Learned estimates of DFT results for materials that may not exist (not simulated directly)

CaRh2O4 (space group Pnma, #62) / ML-DFT-r2SCAN / predicted electronic band gap: 1.28 eV
C9H4N2O4Pb (space group P21/c) / ML-r2SCAN+rVV10 / electron effective mass m*: 4.4 m_0
Sc3Sn2Te (space group C2/m) / ML-DFT-r2SCAN / K0: 64 GPa
V2FeCoP2 (space group Pmc2_1, #26) / ML-PBEsol + spin-orbit coupling / electrical resistivity at 300 K: 162 micro-ohm cm
NiW3(AsO4)6 (space group P1, #1) / ML-r2SCAN+U (remark: without LO-TO splitting) / maximum zone-center phonon frequency (no LO-TO splitting): 1065 cm⁻¹
LiNbF6 (lithium hexafluoroniobate) (space group Fm-3m, #225), Li–Nb antisite pair, charge: 0 / ML-r2SCAN+U / ΔE for site exchange of a nearby atom pair: 3.62 eV
Dy2W4O15 (space group P-1, #2), (001) facet, from the bulk band edges / ML-DFT-r2SCAN (remark: 4f levels left out) / ionization potential: 8.84 eV
amorphous 31.9Nb2O5–40.3TiO2–20.8ZrO2–6.9Ta2O5 (mol%) / ML-DFT-r2SCAN (remark: a learned potential made the glass) / static relative permittivity: 24.9
SrMn2Hg2Cl8 (space group P1, #1) / ML-DFT-HSE06 / predicted electronic band gap: 2.79 eV
Ba2TiPbSe6S (space group P-1, #2) / ML-DFT-HSE06 / predicted electronic band gap: 1.50 eV
Be4B contact to AlGaN2(000-1) / ML-DFT-r2SCAN / interface energy: -0.32 J m-2
Ti3O3N2 (space group Cm, #8), substitutional F impurity at the O site (FO) / ML-DFT-HSE06 (remark: further charges may be stable) / (+1/0) donor level above the valence band: 2.95 eV